Estimates, from a fitted model

Columns: ML-estimated band gap [electron volts]; ML-estimated enthalpy of formation [eV per atom]; ML-estimated shear modulus [GPa]; ML-estimated average atomic volume [Å³]
AgBO2: 3.00 -1.70 19 11.8
Al1.1Cu1.2Se1.8 (aluminum copper selenide): 2.64 -0.73 28 21
Ru0.96Co0.04S1.95 (ruthenium cobalt sulfide): 1.28 -0.69 130 14.6
Ca2Os2Br7: 1.88 -1.24 10 28
RbPrHgTe3 (rubidium praseodymium mercury telluride): 1.63 -1.11 12 36
Ca2Cu0.9Mn0.1O3 (calcium copper manganese oxide) [Immm]: 1.69 -2.51 71 12.6
Rb(SbO2)2: 3.11 -1.68 16 19.1
Sn0.14Ca0.86S (tin calcium sulfide): 3.08 -2.14 39 23